Predictions of a model fitted to DFT (not calculations)

1. tetragonal Ti$_3$Ru$_2$Ag$_2$ (space group #139), (100) face: ML-r2SCAN work function 3.74 eV
2. NiSi (space group I41/amd): ML-r2SCAN, quasi-harmonic to first order α$_V$/3 at 300 K (r2SCAN) 10.8 ppm/°C
3. interface of Al$_x$Ga$_{1-x}$As (x = 0.25) with In$_x$Al$_{1-x}$P (x = 0.25) on a (001) AlAs$_{0.8125}$Sb$_{0.1875}$ substrate: ML-HSE06 with spin–orbit coupling (remark: this method failed a lab check) CBM of In$_{0.25}$Al$_{0.75}$P relative to Al$_{0.25}$Ga$_{0.75}$As -0.13 eV
4. non-crystalline Te$_{78}$Ga$_{16}$Ge$_6$: ML-r2SCAN+D3 (remark: a learned potential made the glass) formation energy -0.05 eV per atom
5. monoclinic ordered Hf$_{0.25}$Ti$_{0.75}$Ge (space group #6), (001) face: ML-r2SCAN surface formation energy 1.42 J/m²
6. In0.5Ga0.5As0.9375Sb0.0625/GaAs0.9375P0.0625 on InP(001): ML-HSE06 with spin–orbit coupling (remark: this method failed a lab check) CBM of GaAs$_{0.9375}$P$_{0.0625}$ relative to In$_{0.5}$Ga$_{0.5}$As$_{0.9375}$Sb$_{0.0625}$ 0.24 eV
7. orthorhombic O$_{12}$H$_{18}$ (space group #31): ML-r2SCAN+rVV10 valence-band hole effective mass 8.0 m_e
8. tetragonal GdPt$_4$P$_2$ (space group #136), (100) face: ML-r2SCAN surface formation energy 1.36 J/m²